The numbers that follow are not calculations or measurements: all are machine-learned estimates of what the specified method would give. Some random noise has been added.

The short answer is that the estimated r²SCAN relaxed film-substrate work of separation for a film of Pd (001) on Al2O3 (11-20) (corundum type) with 7.0e14 atoms/cm² of O at the interface (remark: not checked against measurements) is 1.6 J/m^2.
Going by estimated r2SCAN+rVV10, the relaxed separation work for the interface between AgMg (110) and wurtzite-structured GaN (10-10) containing 2.0e14 atoms/cm² of S (remark: this method failed its lab check) should be about 1.24 J/m^2.
Checked the estimated r2SCAN+rVV10 relaxed work of adhesion for an overlayer of Al (111) on MgB-terminated aluminium diboride-structured MgB2 (10-14) with N at 0.44 monolayer coverage at the buried interface (remark: this method has passed no lab check, and failed one on pairs that react) and got about 2.2 J/m^2.
Density functional theory with estimated r²SCAN puts the interfacial work of separation for Co (0001) on N-terminated δ-MoN-structured MoN (11-20) with Mg at 1/4 monolayer coverage where the two meet (remark: not checked against measurements) at 1.9 J/m^2.
In estimated r2SCAN+rVV10, the relaxed separation work (lower of the values for leaving the impurity on the film or on the substrate) associated with the Pt (111)/SiO2 (101) (α-cristobalite type) junction incorporating a sheet density of 1.1e15 S atoms per cm² (remark: this method failed a lab check: a work of adhesion's change between two substrates) is about 0.47 J/m^2.
We report the estimated r²SCAN relaxed film-substrate work of separation for Os (0001) in contact with delafossite-structured PtCoO2 (01-12) across an interface containing 4.3 atoms of S per square nanometre (remark: not checked against measurements) as about 0.30 J/m^2.
Estimated relaxed work of adhesion for the interface between W (110) and β-YF3-structured YF3 (001) containing 3.4e14 Cl atoms per square centimetre (remark: not checked against measurements) (estimated r²SCAN): about 0.1 J/m^2.
At the estimated r²SCAN level, the work of separation (relaxed, with the impurity staying on whichever surface gives the lower energy) for the Cu (111)/TiSi-terminated Mn5Si3-structured Ti5Si3 (10-11) stack with 4.1e14 H atoms per square centimetre between the layers (remark: not checked against measurements) is 2.4 J/m^2.
The estimated r2SCAN+rVV10 functional places the work of separation after relaxation for La (001) in contact with anti-CdI2-structured Nb2C (01-11) across an interface containing H at an areal density of 7.5 nm^-2 (remark: this method has passed no lab check, and failed one on pairs that react) at 2.1 J/m^2.
The predicted interfacial work of separation (both surfaces relaxed, impurity retained by the one that binds it more strongly) for Sb (0001) deposited over 4.9e14 C atoms per square centimetre on MnP-structured NiGe (011) (remark: not checked against measurements), using estimated r²SCAN, is 0.3 J/m^2.
The film-substrate work of separation (including relaxation, with the impurity remaining on the surface where it is more stable) for HfO2 (001) (tetragonal zirconia type) covered first with 9.2e14 atoms/cm² of Cl and then with Rh (111) (remark: not checked against measurements), according to estimated r²SCAN, is 0.01 J/m^2.
